Estimated by a model fitted to DFT

ML-DFT-HSE06 run on β-Ga2O3 (C2/m), Na on Ga's site next to interstitial Ga finished: binding energy (positive if they attract) (between neutral defects) = 8.06 eV
surrogate DFT-HSE06 run on hexagonal La2O3 (P-3m1, #164), vacancy–tin defect pair (VLa–SnLa) (remark: shallow levels aren't counted) finished: transition level above valence band (+1/0) = 1.08 eV
estimated DFT-HSE06 run on β-Si3N4 (P63/m, #176), phosphorus diffusing interstitially, triply positive finished: migration barrier = 0.68 eV
ML-DFT-HSE06 run on monoclinic ZrO2 (P21/c), Ti on Zr's site next to interstitial Li finished: binding energy (positive if they attract) (Ti_Zr(0) + Li_i(+1) → Ti_Zr–Li_i(+1)) = 0.35 eV
ML-DFT-HSE06 run on monoclinic HfO2 (P21/c), Ag on Hf's site next to interstitial Cu (remark: shallow levels aren't counted) finished: transition level above valence band (0/-1) = 1.71 eV
ML-predicted DFT-HSE06 run on sapphire (Al2O3), molybdenum–iron defect pair (MoAl–FeAl) finished: binding energy (positive if they attract) (Fe_Al(-1) + Mo_Al(0) → Fe_Al–Mo_Al(-1)) = 0.46 eV
ML-predicted DFT-r2SCAN run on CdTe (F-43m), Ti migration by the interstitial mechanism, zinc-blende, charge +4 finished: migration barrier = 1.36 eV
ML-DFT-HSE06 run on diamond cubic Si, tin–silver defect pair (SnSi–AgSi) (remark: shallow levels aren't counted) finished: transition level below conduction band (0/-1) = 0.37 eV
ML-DFT-r2SCAN run on 4H-SiC (P63mc, #186), tungsten diffusing interstitially, net charge +4 finished: migration barrier = 2.3 eV
ML-DFT-HSE06 run on wurtzite AlN (P63mc), Mg on Al's site next to Nb on Al's site finished: binding energy (positive if they attract) (between neutral defects) = 3.84 eV
estimated DFT-r2SCAN run on fluorite-type CaF2 (Fm-3m, #225), antimony diffusing interstitially, net charge +5 finished: migration barrier = 2.91 eV
estimated DFT-HSE06 run on cuprite (Cu2O), sodium–beryllium defect pair (NaCu–BeCu) finished: binding energy (positive if they attract) (Be_Cu(-1) + Na_Cu(0) → Be_Cu–Na_Cu(-1)) = 0.14 eV
ML-DFT-HSE06 run on zinc-blende GaAs (F-43m), interstitial Cr next to interstitial Na finished: binding energy (positive if they attract) (Cr_i(+1) + Na_i(+1) → Cr_i–Na_i(+2)) = -0.13 eV
ML-estimated DFT-HSE06 run on cubic BN, vanadium interstitial complexed with a copper interstitial finished: binding energy (positive if they attract) (Fermi level at mid-gap) = 0.2 eV
surrogate DFT-HSE06 run on sinoite (Si2N2O), oxygen–vacancy defect pair (O(i)–V(Si)) (remark: shallow levels aren't counted) finished: transition level above valence band (-5/-6) = 5.36 eV
estimated DFT-r2SCAN run on GeO2 (P3121), I migration by the interstitial mechanism, α-quartz, charge -1 finished: migration barrier = 0.37 eV
surrogate DFT-HSE06 run on ceria (CeO2) (Fm-3m), N on O's site next to interstitial Be (remark: shallow levels aren't counted) finished: transition level above valence band (+6/+1) = 1.23 eV
ML-DFT-HSE06 run on low quartz (SiO2), lithium–hydrogen defect pair (Li(i)–H(i)) (remark: shallow levels aren't counted) finished: transition level below conduction band (+2/0) = 4.19 eV
ML-estimated DFT-HSE06 run on tetragonal SrTiO3, sodium–beryllium defect pair (NaSr–BeSr) finished: binding energy (positive if they attract) (Be_Sr(+1) + Na_Sr(-1) → Be_Sr–Na_Sr(0)) = -0.04 eV
estimated DFT-HSE06 run on C-type Sc2O3, zirconium–iron defect pair (ZrSc–FeSc) finished: binding energy (positive if they attract) (Fermi level at the conduction band's bottom) = 0.06 eV
ML-estimated DFT-HSE06 run on rutile SnO2 (P42/mnm, #136), silicon–fluorine defect pair (SiO–FO) finished: binding energy (positive if they attract) (F_O(+1) + Si_O(+4) → F_O–Si_O(+5)) = -0.89 eV
ML-estimated DFT-HSE06 run on anatase TiO2 (I41/amd), N on O's site next to interstitial C finished: binding energy (positive if they attract) (Fermi level at the conduction band's bottom) = 0.84 eV
ML-predicted DFT-HSE06 run on zincblende GaSb (F-43m, #216), hafnium diffusing interstitially, net charge +4 finished: migration barrier = 1.83 eV
surrogate DFT-HSE06 run on wurtzite GaN (P63mc), Ga on N's site next to Ta on Ga's site (remark: shallow levels aren't counted) finished: transition level above valence band (+2/+1) = 1.36 eV